Surrogate-model predictions

formula  functional  remark  W_sep [J/m2]
P6/mmm YCu5(10-10) on P63/mmc Cd(0001)  ML-estimated r2SCAN+rVV10  -  1.8
TaTe4(100) on a P(010) substrate  ML-estimated r2SCAN+rVV10  this method failed a lab check: work of separation  0.2
Fd-3m LaRu2(111) on Pm-3m ErMg(111)  ML-estimated r2SCAN+rVV10  -  3
ZrSi2(010) on a MgTe2(100) substrate  ML-estimated r2SCAN+rVV10  this method failed a lab check: work of separation  2.1
P21/c LaTaO4(001) on Cmcm La3TaO7(001)  ML-estimated r2SCAN+rVV10  -  1.8
Pm-3m MgPd(100) on I4/mcm Fe2B(001)  ML-estimated r2SCAN+rVV10  -  3.2
Fd-3m LiGa(110) on C2/m CuAl(11-2)  ML-estimated r2SCAN+rVV10  -  2
MnP-type NiSi(111) covered by Ga(010)  ML-estimated r2SCAN+rVV10  this method has passed no lab check, and failed one on pairs that react  2.4
NbIr(100) on a Zr3Te(110) substrate  ML-estimated r2SCAN+rVV10  -  5.8
Mg(0001) on an YCu5(10-10) substrate  ML-estimated r2SCAN+rVV10  -  2
P3121 GaPO4(10-10) on R-3 CaPdF6(01-12)  ML-estimated r2SCAN+rVV10  -  0.6
P42/mnm Ti2N(111) on Cmcm YSi(010)  ML-estimated r2SCAN+rVV10  -  2.1
ZrW2(110) on a hexagonal GaN(11-20) substrate  ML-estimated r2SCAN+rVV10  this method failed a lab check: work of separation  3.3
Nb5B6(010) on a Ba2ZnBi2(010) substrate  ML-estimated r2SCAN+rVV10  this method failed a lab check: work of separation  1.6
SrTl(111) on a NbB2(0001) substrate  ML-estimated r2SCAN+rVV10  -  2.5
Pb(111) on an YAg(110) substrate  ML-estimated r2SCAN+rVV10  -  1.7
valentinite-type Sb2O3(100) covered by Ir(111)  ML-estimated r2SCAN+rVV10  this method failed a lab check: a work of adhesion's change between two substrates  0.8
Fm-3m Pb(111) on Fm-3m Rb2PtCl6(111)  ML-estimated r2SCAN+rVV10  this method failed a lab check: work of separation  0.4
PbZrO3(001) on a ZnIn2Te4(001) substrate  ML-estimated r2SCAN+rVV10  -  0.9
Fm-3m Cs2SnCl6(111) on R-3m KNdS2(0001)  ML-estimated r2SCAN+rVV10  -  0.3
Nb(110) on NaF(001) (rock salt structure)  ML-estimated r2SCAN+rVV10  this method failed a lab check: a work of adhesion's change between two substrates  0.4
Al(111) on an YH2(111) substrate  ML-estimated r2SCAN+rVV10  -  1.5
PdCoO2(0001) on a BaNiO3(10-10) substrate  ML-estimated r2SCAN+rVV10  this method failed a lab check: work of separation  1.8
Rb2O(100) on a ScAlO3(100) substrate  ML-estimated r2SCAN+rVV10  -  0.8